Machine-learning estimates, not calculations

When cubic K₂Pt (111) with a monoclinic Pt₅Se₄ (001) overlayer is calculated with estimated r²SCAN+rVV10 (remark: this method failed a lab check: work of separation), the work of separation (WoS) is 0.7 J/m^2.
We ran estimated r²SCAN+rVV10 on α-Mg₃Sb₂ (0001) with a cubic SrF₂ (111) overlayer and found that its work of separation (WoS) is 0.5 J/m^2.
We ran estimated r²SCAN+rVV10 on tetragonal CuBSe₂ (110) with a rhombohedral CuGaO₂ (011̄2) overlayer and found that its work of separation (WoS) is 0.5 J/m^2.
We ran estimated r²SCAN+rVV10 on hexagonal Ho (101̄0) with a cubic Ba₃SnO (100) overlayer and found that its work of separation (WoS) is 1.5 J/m^2.
We ran estimated r²SCAN+rVV10 on trigonal GaAsO₄ (0001) with a hexagonal K₃As (0001) overlayer and found that its work of separation (WoS) is 2.2 J/m^2.
When tetragonal PbClF (001) with a cubic ScSb (100) overlayer is calculated with estimated r²SCAN+rVV10 (remark: this method failed a lab check: work of separation), the work of separation (WoS) is 0.8 J/m^2.
We ran estimated r²SCAN+rVV10 on tetragonal CuMnAs (001) with a tetragonal BaNb₄O₆ (001) overlayer and found that its work of separation (WoS) is 1.5 J/m^2.
We ran estimated r²SCAN+rVV10 on P4/mmm BaNb4O6(100) on Fm-3m VN(100) and found that its work of separation (WoS) is 3.5 J/m^2.
We ran estimated r²SCAN+rVV10 on hexagonal MoN (112̄0) with a hexagonal Ti (101̄1) overlayer and found that its work of separation (WoS) is 5.3 J/m^2.
When tetragonal Nb₃Si (110) with a CsCl-type LiTl (110) overlayer is calculated with estimated r²SCAN+rVV10, the work of separation (WoS) is 2.3 J/m^2.
When Ir (111) on rock salt-type VC (001) is calculated with estimated r²SCAN+rVV10 (remark: this method has passed no lab check, and failed one on pairs that react), the interfacial cleavage energy is 3.1 J/m^2.
When monoclinic NbTe₂ (201̄) with a marcasite-type CuSe₂ (010) overlayer is calculated with estimated r²SCAN+rVV10, the work of separation (WoS) is 0.3 J/m^2.
We ran estimated r²SCAN+rVV10 on monoclinic TaSb₂ (001) with a D022 NbGa₃ (001) overlayer and found that its work of separation (WoS) is 2.9 J/m^2.
We ran estimated r²SCAN+rVV10 on cubic PbTiO₃ (100) with a tetragonal InBi (001) overlayer (remark: this method failed a lab check: work of separation) and found that its work of separation (WoS) is 0.4 J/m^2.
We ran estimated r²SCAN+rVV10 on hexagonal Nb₄AlC₃ (0001) with a trigonal Sc₂C (0001) overlayer and found that its work of separation (WoS) is 3.4 J/m^2.
We ran estimated r²SCAN+rVV10 on rhombohedral B (101̄1) with a cubic CdSe (111)A overlayer and found that its work of separation (WoS) is 1.6 J/m^2.